Properties predicted by machine learning for known or invented materials (not first-principles results):

When Na₂CdSnSe₂S₂ in C2 is calculated with ML-r²SCAN+rVV10 and r²SCAN, the largest shear d is 42 pC/N.

We ran ML-DFT-r2SCAN on Sr₄Li₈Si₃SnSe₁₆ in Fdd2 and found that its largest shear d is 17 pC/N.

When Ag₂AuTaS₄ in Pmn2₁ is calculated with ML-r²SCAN+rVV10 and r²SCAN, the largest shear d is 27 pC/N.

When GaPSe₃S in P1 is calculated with ML-r²SCAN+rVV10 and r²SCAN, the largest shear d is 8 pC/N.

When Ni₃Al₂Se₆ in R3 is calculated with ML-r²SCAN+rVV10 and r²SCAN, the largest shear d is 7 pC/N.

When SrHgGeS₄ in Ama2 is calculated with ML-PBEsol+U, the largest shear d is 10 pC/N.

We ran ML-DFT-r2SCAN on CaLaNS in R3m and found that its largest shear d is 31 pC/N.

We ran ML-DFT-r2SCAN on Ba₃TlSiAg₇Se₄S₆ in I-4 and found that its largest shear d is 19 pC/N.

When dirubidium peroxide in P-62m is calculated with ML-r²SCAN+rVV10 and r²SCAN, the largest shear d is 7 pC/N.

When CdNi₂WO₆ in R3 is calculated with ML-r²SCAN+U and HSE06, the largest shear d is 29 pC/N.

When MgSnAs₂ in Pna2₁ is calculated with ML-DFT-r2SCAN, the largest shear d is 4 pC/N.

We ran ML-r²SCAN+U+rVV10 and HSE06 on InVYF₆ in P3 and found that its largest shear d is 26 pC/N.